Surrogate-model predictions

orthorhombic PtGe2 (110)/bcc Cr (110) interface / ML-estimated r2SCAN+rVV10 / separation work: 2.87 J/m^2
tetragonal Ti5Se4 (110)/monoclinic YTaO4 (11-1) interface / ML-estimated r2SCAN+rVV10 (remark: this method failed a lab check: work of separation) / separation work: 0.86 J/m^2
Pm-3m HfRu(110) on F-43m BAs(100) / ML-estimated r2SCAN+rVV10 (remark: this method failed a lab check: work of separation) / separation work: 3.19 J/m^2
cubic Co2MnGa (110)/cubic LaPd3 (100) interface / ML-estimated r2SCAN+rVV10 / separation work: 3.64 J/m^2
fcc Au (111)/tetragonal Ti3Ge (110) interface / ML-estimated r2SCAN+rVV10 / separation work: 3.14 J/m^2
tetragonal TiAl3 (001)/CsCl-type LiTl (100) interface / ML-estimated r2SCAN+rVV10 / separation work: 1.82 J/m^2
TiSi2 (010) [Fddd]/rhombohedral MoS2 (0001) interface / ML-estimated r2SCAN+rVV10 (remark: this method failed a lab check: work of separation) / separation work: 0.51 J/m^2
Fm-3m DyH2(111) on C2/c Cu6Sn5(100) / ML-estimated r2SCAN+rVV10 / separation work: 1.56 J/m^2